Machine-learning estimates, not calculations

ML-HSE06 run on zircon, ZrSiO4, complex of the Cl-on-O substitution and Cu at an interstitial site at nearest-neighbour separation (remark: shallow levels aren't counted) finished: energy of the +2/0 transition above the valence band top = 4.87 eV
ML-estimated HSE06 run on germanium, one Fe atom in an interstitial position directly beside the Al_Ge substitutional defect (remark: shallow levels aren't counted) finished: +1/0 thermodynamic level (from VBM) = 0.04 eV
surrogate HSE06 run on polar orthorhombic HfO2, complex of Lu substituting for Hf and Lu at a site normally held by Hf at nearest-neighbour separation (remark: shallow levels aren't counted) finished: position of the +1/0 level above the VBM = 0.47 eV
ML-HSE06 run on bixbyite Y2O3, complex of a C_O substitution and fluorine replacing an oxygen atom (remark: shallow levels aren't counted) finished: +2/+1 charge-state transition energy above the VBM = 2.87 eV
estimated HSE06 run on 4H-SiC, 1NN complex of one Fe atom in an interstitial position with a single Cl atom replacing C (remark: shallow levels aren't counted) finished: +4/+3 thermodynamic level (from VBM) = 0.19 eV
surrogate HSE06 run on alpha-Al2O3 (R-3c), Zr_Al substitution beside a boron atom occupying an aluminum site (remark: shallow levels aren't counted) finished: transition level above valence band (-1/-2) = 7.14 eV
estimated HSE06 run on monoclinic ZrO2, O vacancy paired with the O vacancy (remark: shallow levels aren't counted) finished: +4/+3 level, VBM-referenced = 3.44 eV
ML-estimated HSE06 run on rhombohedral LaAlO3, Mg_Al-Zn_La pair (remark: shallow levels aren't counted) finished: transition level above valence band (+2/+1) = 0.2 eV